# Approximate values from a learned model for materials that may not exist (not simulated directly)

Within ML-r²SCAN, crystalline Ta3Ag on top of a-Al2O3, interfacial oxygen 7 nm⁻² (remark: a learned potential made the glass; this method failed a lab check) is found to have an effective work function (EWF) of 4.06 eV.

Within ML-r²SCAN, crystalline Tl on amorphous Al2O3 with 2 O/nm² between them (remark: a learned potential made the glass; this method failed a lab check) is found to have an effective work function (EWF) of 4.56 eV.

Al3Ba on top of a-ZrO2 was studied in ML-r²SCAN (remark: a learned potential made the glass; this method failed a lab check), where its effective work function (EWF) equals 3.57 eV.

Within ML-r²SCAN, V3Os on top of a-ZrO2 (remark: a learned potential made the glass; this method failed a lab check) is found to have an effective work function (EWF) of 4.02 eV.

Sr3Nb on amorphous SiO2 was studied in ML-r²SCAN (remark: a learned potential made the glass; this method failed a lab check), where its effective work function (EWF) equals 2.89 eV.

Re3Pt on top of a-HfSiO4 was studied in ML-r²SCAN (remark: a learned potential made the glass; this method failed a lab check), where its effective work function (EWF) equals 4.68 eV.

Pt3Nb on top of a-HfO2, interfacial oxygen 4.5 nm⁻² was studied in ML-r²SCAN (remark: a learned potential made the glass; this method failed a lab check), where its effective work function (EWF) equals 5.16 eV.

Within ML-r²SCAN, Ta3V on top of a-HfO2, interfacial oxygen 4.5 nm⁻² (remark: a learned potential made the glass; this method failed a lab check) is found to have an effective work function (EWF) of 3.94 eV.

IrZn on top of a-ZrO2, interfacial oxygen 7 nm⁻² was studied in ML-r²SCAN (remark: a learned potential made the glass; this method failed a lab check), where its effective work function (EWF) equals 5.00 eV.

IrAg on top of a-Al2O3 was studied in ML-r²SCAN (remark: a learned potential made the glass; this method failed a lab check), where its effective work function (EWF) equals 4.20 eV.

crystalline MoW on amorphous ZrO2 was studied in ML-r²SCAN (remark: a learned potential made the glass; this method failed a lab check), where its effective work function (EWF) equals 3.98 eV.

Within ML-r²SCAN, crystalline V3HfC4 on top of a-HfO2 (remark: a learned potential made the glass; this method failed a lab check) is found to have an effective work function (EWF) of 4.40 eV.

crystalline Zn3Ir on amorphous HfSiO4 was studied in ML-r²SCAN (remark: a learned potential made the glass; this method failed a lab check), where its effective work function (EWF) equals 4.41 eV.

Within ML-r²SCAN, WPt on top of a-SiO2 (remark: a learned potential made the glass; this method failed a lab check) is found to have an effective work function (EWF) of 4.68 eV.

Within ML-r²SCAN, Nb3In on top of a-HfO2 (remark: a learned potential made the glass; this method failed a lab check) is found to have an effective work function (EWF) of 3.86 eV.

crystalline MoTaN2 on top of a-HfSiO4 was studied in ML-r²SCAN (remark: a learned potential made the glass; this method failed a lab check), where its effective work function (EWF) equals 4.95 eV.

Pt3Cd on top of a-SiO2 was studied in ML-r²SCAN (remark: a learned potential made the glass; this method failed a lab check), where its effective work function (EWF) equals 4.31 eV.

Within ML-r²SCAN, Pt3Sb on top of a-HfO2, interfacial oxygen 4.5 nm⁻² (remark: a learned potential made the glass; this method failed a lab check) is found to have an effective work function (EWF) of 5.68 eV.

Within ML-r²SCAN, HfY on top of a-HfO2 (remark: a learned potential made the glass; this method failed a lab check) is found to have an effective work function (EWF) of 3.31 eV.

Within ML-r²SCAN, LuZr on top of a-Al2O3, interfacial oxygen 2 nm⁻² (remark: a learned potential made the glass; this method failed a lab check) is found to have an effective work function (EWF) of 3.42 eV.

Co3Au on top of a-HfSiO4 was studied in ML-r²SCAN (remark: a learned potential made the glass; this method failed a lab check), where its effective work function (EWF) equals 4.66 eV.

Within ML-r²SCAN, HfPd on top of a-HfO2 (remark: a learned potential made the glass; this method failed a lab check) is found to have an effective work function (EWF) of 3.59 eV.

Within ML-r²SCAN, crystalline ZrAlN2 on top of a-HfO2 (remark: a learned potential made the glass; this method failed a lab check) is found to have an effective work function (EWF) of 3.41 eV.

PtMg on top of a-Al2O3 was studied in ML-r²SCAN (remark: a learned potential made the glass; this method failed a lab check), where its effective work function (EWF) equals 3.72 eV.

Within ML-r²SCAN, Cd3Al on amorphous ZrO2 with 7 O/nm² between them (remark: a learned potential made the glass; this method failed a lab check) is found to have an effective work function (EWF) of 4.34 eV.

crystalline RhRu on amorphous Al2O3 was studied in ML-r²SCAN (remark: a learned potential made the glass; this method failed a lab check), where its effective work function (EWF) equals 4.94 eV.

Ir3Co on top of a-ZrO2 was studied in ML-r²SCAN (remark: a learned potential made the glass; this method failed a lab check), where its effective work function (EWF) equals 4.79 eV.

largely disordered Sc3Ni on top of a-ZrO2 was studied in ML-r²SCAN (remark: a learned potential made the glass; this method failed a lab check), where its effective work function (EWF) equals 3.53 eV.

crystalline HfW on top of a-Al2O3 was studied in ML-r²SCAN (remark: a learned potential made the glass; this method failed a lab check), where its effective work function (EWF) equals 3.83 eV.

crystalline W3MoC4 on top of a-HfO2 was studied in ML-r²SCAN (remark: a learned potential made the glass; this method failed a lab check), where its effective work function (EWF) equals 4.24 eV.

Ta3Ba on top of a-HfSiO4, interfacial oxygen 2 nm⁻² was studied in ML-r²SCAN (remark: a learned potential made the glass; this method failed a lab check), where its effective work function (EWF) equals 3.61 eV.

HfMg on top of a-SiO2 was studied in ML-r²SCAN (remark: a learned potential made the glass; this method failed a lab check), where its effective work function (EWF) equals 3.35 eV.